Neural-network predictions for known or invented materials

ML-r²SCAN run on CaF2 (space group Pnma) finished: Debye temperature from the mean lattice vibrational frequency = 495 K
ML-r²SCAN run on tetragonal yttrium magnesium germanide (Y2MgGe2) (space group P4/mbm) finished: Debye temperature from the mean lattice vibrational frequency = 310 K
ML-r²SCAN run on cubic lithium tantalum selenide (Li3TaSe4) (space group P-43m) finished: Debye temperature from the mean lattice vibrational frequency = 362 K
ML-r2SCAN+U run on orthorhombic ordered Cs0.75K0.25TaMnO4 (space group Immm) finished: Debye temperature from the mean lattice vibrational frequency = 583 K
ML-r²SCAN run on triclinic GaMoS2O4 (space group P-1) finished: Debye temperature from the mean lattice vibrational frequency = 697 K
ML-r²SCAN run on tetragonal Mo-Zn-Ga compound MoZn2Ga (space group P4/mmm) finished: Debye temperature from the mean lattice vibrational frequency = 320 K
ML-r2SCAN+U run on triclinic cesium thallium vanadium fluoride (Cs2TlV3F12) (space group P-1) finished: Debye temperature from the mean lattice vibrational frequency = 467 K
ML-r²SCAN run on Nd2ScBi6I3O12 (space group P4/mmm) finished: Debye temperature from the mean lattice vibrational frequency = 467 K
ML-r2SCAN+U run on rhombohedral lanthanum cobalt tungsten oxide (La2CoWO6) (space group R-3) finished: Debye temperature from the mean lattice vibrational frequency = 570 K
ML-r2SCAN+rVV10 run on Zn2SeS (space group P-4m2) finished: Debye temperature from the mean lattice vibrational frequency = 352 K
ML-r2SCAN+rVV10 run on tetragonal Ba4SiP4 (space group P4_2/nmc) finished: Debye temperature from the mean lattice vibrational frequency = 314 K
ML-r²SCAN run on NdBiO3 (space group Pnma) finished: Debye temperature from the mean lattice vibrational frequency = 492 K
ML-r2SCAN+U run on rhombohedral Ba6Si5S15 (space group R32) finished: Debye temperature from the mean lattice vibrational frequency = 435 K
ML-r2SCAN+U run on Li2MoO3 (space group P-1) finished: Debye temperature from the mean lattice vibrational frequency = 726 K
ML-r²SCAN run on monoclinic Sc-Mg-Zn compound ScMg11Zn (space group C2/m) finished: Debye temperature from the mean lattice vibrational frequency = 349 K
ML-r2SCAN+U run on cubic Ni2GeO4 (space group Fd-3m) finished: Debye temperature from the mean lattice vibrational frequency = 741 K
ML-r²SCAN run on orthorhombic SrMn2PN (space group Cmcm) finished: Debye temperature from the mean lattice vibrational frequency = 482 K
ML-r²SCAN run on Fe5B3 (space group I4/mcm) finished: Debye temperature from the mean lattice vibrational frequency = 671 K
ML-r²SCAN run on hexagonal Mn (space group P6_3/mmc) finished: Debye temperature from the mean lattice vibrational frequency = 333 K
ML-r2SCAN+U run on trigonal calcium manganese hafnium oxide (Ca2MnHfO6) (space group P31m) finished: Debye temperature from the mean lattice vibrational frequency = 669 K
ML-r²SCAN run on orthorhombic Nb-Pt compound NbPt5 (space group Cmmm) finished: Debye temperature from the mean lattice vibrational frequency = 238 K
ML-r²SCAN run on cubic Pt-Ga compound PtGa3 (space group Im-3) finished: Debye temperature from the mean lattice vibrational frequency = 269 K
ML-r2SCAN+U run on cubic thallium vanadium oxide (TlVO3) (space group I2_13) finished: Debye temperature from the mean lattice vibrational frequency = 629 K
ML-r²SCAN run on trigonal Ga6BMo3Au5O19 (space group P31m) finished: Debye temperature from the mean lattice vibrational frequency = 731 K